Surrogate-model predictions

Task: estimate the ML-estimated r2SCAN+rVV10 result for hexagonal YGa2 (0001) on a fcc Pd (100) substrate.
Answer: interfacial work of separation 4.07 J m-2

Q: What does ML-estimated r2SCAN+rVV10 give for hexagonal ScB2 (10-11) on a tetragonal SnF4 (001) substrate (remark: this method failed a lab check: work of separation)?
A: The interfacial work of separation is 1.96 J m-2.

Q: What does ML-estimated r2SCAN+rVV10 give for TiSi2 (010) [Cmcm] on a rock-salt CdO (100) substrate (remark: this method failed a lab check: work of separation)?
A: The interfacial work of separation is 2.32 J m-2.

Task: estimate the ML-estimated r2SCAN+rVV10 result for R-3m CuAlO2(01-12) on Fd-3m C(100).
Answer: interfacial work of separation 2.58 J m-2

Task: estimate the ML-estimated r2SCAN+rVV10 result for tetragonal MnAl (001) on a tetragonal Mo2B (101) substrate.
Answer: interfacial work of separation 4.71 J m-2

Task: estimate the ML-estimated r2SCAN+rVV10 result for fluorite-type PtIn2 (110) on a tetragonal Nb5Si3 (110) substrate.
Answer: interfacial work of separation 2.91 J m-2

Task: estimate the ML-estimated r2SCAN+rVV10 result for P-3m1 Ni2In3(01-11) on P63/mmc NbSe2(0001).
Answer: interfacial work of separation 1.16 J m-2

Task: estimate the ML-estimated r2SCAN+rVV10 result for I41/amd Sn(110) on R-3m KHoS2(10-14) (remark: this method failed a lab check: work of separation).
Answer: interfacial work of separation 0.57 J m-2

Q: What does ML-estimated r2SCAN+rVV10 give for Fd-3m YRh2(100) on I-4 ZnAl2Se4(001) (remark: this method failed a lab check: work of separation)?
A: The interfacial work of separation is 2.29 J m-2.

Task: estimate the ML-estimated r2SCAN+rVV10 result for P63/mcm Zr5Si3(0001) on P63/mmc Nb2GaC(0001).
Answer: interfacial work of separation 4.4 J m-2

Q: What does ML-estimated r2SCAN+rVV10 give for orthorhombic ZrGe2 (010) on a D022 NbGa3 (112) substrate?
A: The interfacial work of separation is 3.15 J m-2.

Q: What does ML-estimated r2SCAN+rVV10 give for trigonal IrGe4 (10-11) on an enargite Cu3AsS4 (110) substrate (remark: this method failed a lab check: work of separation)?
A: The interfacial work of separation is 0.98 J m-2.